These calculated values have been blurred a little, so none is exact

approximate HSE06 gives a complex of substitutional Hf on the Al site and an empty O lattice site at nearest-neighbour separation in sapphire (Al2O3) a fixed-charge binding energy for Hf_Al(+1) + v_O(+2) → Hf_Al–v_O(+3) of -0.93 eV. approximate HSE06 predicts that a complex of B in place of one Si atom and a F_i interstitial in silicon has a binding energy of the 0 complex of 0.69 eV. approximate HSE06 predicts that F substituting for O as a nearest neighbour of a single Sn atom replacing Si in α-quartz SiO2 (P3221) (remark: the host may rearrange around F_O(0)) has a binding energy in the neutral charge state of 2.18 eV. approximate HSE06 gives an O interstitial beside an O atom at an interstitial site in monoclinic ZrO2 (P21/c) a fixed-charge binding energy (q = +2) of 0.29 eV. approximate HSE06 predicts that the 1NN complex of Ca substituting for Ga with the Al-on-Ga substitution in alpha-GaN has a binding energy (positive if they attract) (Al_Ga(0) + Ca_Ga(-1) → Al_Ga–Ca_Ga(-1)) of -0.37 eV. approximate HSE06 predicts that indium at a hafnium site beside calcium at a hafnium site in monoclinic HfO2 has a binding energy at E_F = mid-gap of -0.05 eV. approximate HSE06 predicts that B on the Si site next to substitutional B on the Si sublattice in 3C-SiC (F-43m) has a stabilization energy of the pair in B_Si(-1) + B_Si(0) → B_Si–B_Si(-1) of 0.4 eV. approximate HSE06 predicts that H at an interstitial site directly beside Si on the As sublattice in zinc-blende BAs has a binding energy (positive if they attract) (Si_As(-1) + H_i(+1) → Si_As–H_i(0)) of 1.78 eV.